Neural-network predictions for materials that may not exist

With ML-r2SCAN meta-GGA, we obtain for Mo14 Nb1 W1 in #65 a ρ × λ (worst axis) of 7.7 ×10⁻¹⁶ Ω m².
With ML-r2SCAN+rVV10, we obtain for As1 P2 Ru3 Ti3 in #174 a ρ × λ (worst axis) of 33.3 ×10⁻¹⁶ Ω m².
Calculations on Al1 Sn1 Sr1 in #62 with ML-r2SCAN meta-GGA yield a ρ × λ (worst axis) of 41.1 ×10⁻¹⁶ Ω m².
With ML-r2SCAN meta-GGA, we obtain for YIn2Cu5Ni6Pt3 in Immm a ρ × λ (worst axis) of 17.9 ×10⁻¹⁶ Ω m².
With ML-r2SCAN meta-GGA, we obtain for Au9 Bi1 V2 in #123 a ρ × λ (worst axis) of 29.6 ×10⁻¹⁶ Ω m².
With ML-r2SCAN meta-GGA, we obtain for In3Sn3Sb in P-1 a ρ × λ (worst axis) of 14.4 ×10⁻¹⁶ Ω m².
With ML-r2SCAN meta-GGA, we obtain for Ni1 Pd8 Pt2 in #12 a ρ × λ (worst axis) of 10.8 ×10⁻¹⁶ Ω m².
Calculations on As2 Be1 Cr1 Hf1 Th1 in #99 with ML-r2SCAN meta-GGA yield a ρ × λ (worst axis) of 74 ×10⁻¹⁶ Ω m².
Calculations on Ca2CePt3Ge4 in P-4m2 with ML-r2SCAN meta-GGA yield a ρ × λ (worst axis) of 47.3 ×10⁻¹⁶ Ω m².
With ML-r2SCAN+rVV10, we obtain for Cu3 Sb1 in #47 a ρ × λ (worst axis) of 14.7 ×10⁻¹⁶ Ω m².
With ML-r2SCAN meta-GGA, we obtain for As1 Cu7 Sc1 in #129 a ρ × λ (worst axis) of 19.6 ×10⁻¹⁶ Ω m².
With ML-r2SCAN+rVV10, we obtain for LaBiSe in I4/mmm a ρ × λ (worst axis) of 496 ×10⁻¹⁶ Ω m².